Surrogate-model predictions

## YIr2(100)/Cu(111) interface
ML-estimated r2SCAN+rVV10 results
ideal work of separation (W_sep): 3.2 J/m^2

## FeRh(111)/Na3As(0001) interface
ML-estimated r2SCAN+rVV10 results
remark: this method failed a lab check: work of separation
ideal work of separation (W_sep): 1.5 J/m^2

## Fe2B(001)/SiO2(001) (P4_12_12) interface
ML-estimated r2SCAN+rVV10 results
remark: this method failed a lab check: work of separation
ideal work of separation (W_sep): 2.5 J/m^2

## trigonal GeO2(01-11)/Cu2ZnSiS4(010) interface
ML-estimated r2SCAN+rVV10 results
ideal work of separation (W_sep): 0.8 J/m^2

## Li(100)/Cr3Si(100) interface
ML-estimated r2SCAN+rVV10 results
ideal work of separation (W_sep): 2.1 J/m^2

## R-3m HgIn(10-14) on Fm-3m MgO(100)
ML-estimated r2SCAN+rVV10 results
remark: this method failed a lab check: work of separation
ideal work of separation (W_sep): 0.4 J/m^2

## TaB2(10-11)/Ag4SiO4(101) interface
ML-estimated r2SCAN+rVV10 results
remark: this method failed a lab check: work of separation
ideal work of separation (W_sep): 2 J/m^2

## Fm-3m PaAs(100) on R-3m Ba3V2O8(0001)
ML-estimated r2SCAN+rVV10 results
remark: this method failed a lab check: work of separation
ideal work of separation (W_sep): 0.7 J/m^2

## hexagonal NbN(10-10)/YSF(0001) interface
ML-estimated r2SCAN+rVV10 results
remark: this method failed a lab check: work of separation
ideal work of separation (W_sep): 0.6 J/m^2

## NiAl(110)/In2Ge2O7(110) interface
ML-estimated r2SCAN+rVV10 results
remark: this method failed a lab check: work of separation
ideal work of separation (W_sep): 1.8 J/m^2

## PrCd(100)/cubic SrZrO3(100) interface
ML-estimated r2SCAN+rVV10 results
remark: this method failed a lab check: work of separation
ideal work of separation (W_sep): 1.6 J/m^2

## P6/mmm NdGa2(0001) on Fm-3m Ag(100)
ML-estimated r2SCAN+rVV10 results
ideal work of separation (W_sep): 2.2 J/m^2

## CoB(110)/Si(100) interface
ML-estimated r2SCAN+rVV10 results
remark: this method failed a lab check: work of separation
ideal work of separation (W_sep): 3.7 J/m^2

## KF(100)/HfS2(0001) interface
ML-estimated r2SCAN+rVV10 results
ideal work of separation (W_sep): 0.2 J/m^2

## Sr(111) on PtSi(011) (MnP structure)
ML-estimated r2SCAN+rVV10 results
remark: this method has passed no lab check, and failed one on pairs that react
separation work: 2.4 J/m^2

## P213 RuSi(100) on I4/mmm Ba2ZrO4(001)
ML-estimated r2SCAN+rVV10 results
ideal work of separation (W_sep): 1.2 J/m^2